Co(HF2)2 (Fddd)
functional: ML-r²SCAN+U shifted to the HSE06 gap
photon energy hν at the 10 per micron onset of direct absorption: 8.34 eV

LaAg2BiS4 (P2/m)
functional: ML-r²SCAN shifted to the HSE06 gap + SOC
photon energy hν at the 10 per micron onset of direct absorption: 2.04 eV